Calculated results with some random noise added

With approximate HSE06, we obtain for the Mg_B-N_B pair in h-BN (space group P63/mmc) a charge-conserving binding energy for Mg_B(-1) + N_B(0) → Mg_B–N_B(-1) of 0.42 eV. With approximate HSE06, we obtain for As on Si's site next to Ga on Si's site in 4H-SiC (space group P63mc) a binding energy (positive if they attract) (As_Si(+1) + Ga_Si(-1) → As_Si–Ga_Si(0)) of 0.58 eV. Calculations on the nearest-neighbour configuration of a single Zn atom replacing Al and the La-on-Al substitution in sapphire (Al2O3) with approximate HSE06 yield a binding energy of the -1 complex of 0.07 eV. Calculations on a complex of Cu replacing a Zn atom and substitutional In on the Zn sublattice in wurtzite ZnO (space group P63mc) with approximate HSE06 yield a neutral binding energy of 0.18 eV. With approximate HSE06, we obtain for N at an O site paired with W on the Hf site in Hf0.5Zr0.5O2 in hafnia's polar orthorhombic form, with Hf and Zr in alternate (001) planes (remark: a level of N_O–W_Hf may be missing) a fixed-charge binding energy for N_O(-1) + W_Hf(-2) → N_O–W_Hf(-3) of 0.26 eV. Calculations on a complex of one H atom in an interstitial position and Zn substituting for Ga at nearest-neighbour separation in monoclinic Ga2O3 with approximate HSE06 yield a binding energy (positive if they attract) (Zn_Ga(0) + H_i(+1) → Zn_Ga–H_i(+1)) of 0.68 eV. Calculations on the 1NN complex of La substituting for Zr with Si on the Zr sublattice in monoclinic ZrO2 with approximate HSE06 (remark: the host may rearrange around La_Zr–Si_Zr(+2); the host may rearrange around La_Zr(+1)) yield a binding energy (positive if they attract) (La_Zr(+1) + Si_Zr(+1) → La_Zr–Si_Zr(+2)) of 0.72 eV. With approximate HSE06, we obtain for the Nb_Hf-V_O pair in monoclinic HfO2 a pair binding energy at total charge +2 of 0.25 eV. Calculations on Al at a site normally held by In next to Mo on the In sublattice in bixbyite In2O3 with approximate HSE06 yield a binding energy of the +2 complex of -0.08 eV. Calculations on Li on the Mg sublattice next to one N atom in place of a host O atom in rock-salt MgO with approximate HSE06 yield a binding energy of the complex formed via Li_Mg(-1) + N_O(-1) → Li_Mg–N_O(-2) of -0.82 eV. Calculations on a Zr_Si substitution beside C replacing a Si atom in alpha-quartz SiO2 (space group P3221) with approximate HSE06 yield a complex binding energy for total charge -1 of 1.84 eV. With approximate HSE06, we obtain for a single C interstitial paired with Ga occupying one Si site at nearest-neighbour distance in silicon a binding energy of the pair in charge state 0 of 0.83 eV.